ML estimates for known or invented materials (not first-principles results)

ML-r2SCAN meta-GGA run on HgGa2O2 (P-3m1, trigonal) finished: E_f = -1.30 eV/atom
ML-HSE06 hybrid DFT run on CaZn2GeTaN5 (Cc, monoclinic) finished: E_f = -0.60 eV/atom
ML-r²SCAN+rVV10 run on Tl6TeO12 (R-3) finished: E_f = -0.97 eV/atom
ML-r2SCAN meta-GGA run on La6Mn9ZnAg18Pd2 (C2/m) finished: E_f = -0.19 eV/atom